Surrogate-model predictions

## R-3m NaTmS2(10-14) on P4/nmm LaSF(001)
estimated r2SCAN+rVV10 results
interfacial work of separation: 1.14 J/m2

## BaSnO$_{3}$(100) covered by TiO(20$\bar{1}$)
estimated r2SCAN+rVV10 results
remark: this method failed a lab check: work of separation
interfacial work of separation: 3.19 J/m2

## Zr(0001)/B-ended VB$_{2}$(0001) (aluminium diboride structure)
estimated r2SCAN+rVV10 results
remark: this method has passed no lab check, and failed one on pairs that react
interfacial work of separation: 5.92 J/m2

## Ag$_{2}$SO$_{4}$(111) covered by Nb$_{3}$Se$_{4}$(11$\bar{2}$0)
estimated r2SCAN+rVV10 results
remark: this method failed a lab check: work of separation
interfacial work of separation: 0.67 J/m2

## MgTe(10$\bar{1}$0) covered by Pd(111)
estimated r2SCAN+rVV10 results
remark: this method failed a lab check: work of separation
interfacial work of separation: 1.54 J/m2

## TeO$_{2}$(110) covered by GaP(111)A
estimated r2SCAN+rVV10 results
interfacial work of separation: 1.07 J/m2

## NbP(103) covered by Ti$_{5}$Al$_{2}$C$_{3}$(0001)
estimated r2SCAN+rVV10 results
interfacial work of separation: 4.26 J/m2

## TaB(111) covered by TbTe(100)
estimated r2SCAN+rVV10 results
interfacial work of separation: 1.87 J/m2

## ZrSiS(001) covered by Fe(110)
estimated r2SCAN+rVV10 results
interfacial work of separation: 1.92 J/m2

## Cu$_{2}$ZnSnSe$_{4}$(100) covered by KMgF$_{3}$(100)
estimated r2SCAN+rVV10 results
interfacial work of separation: 0.22 J/m2

## AgTaF$_{6}$(110) covered by Nb$_{3}$S$_{4}$(10$\bar{1}$0)
estimated r2SCAN+rVV10 results
remark: this method failed a lab check: work of separation
interfacial work of separation: 1.12 J/m2

## Ca$_{3}$PN(100) covered by hexagonal Co(10$\bar{1}$1)
estimated r2SCAN+rVV10 results
remark: this method failed a lab check: work of separation
interfacial work of separation: 1.86 J/m2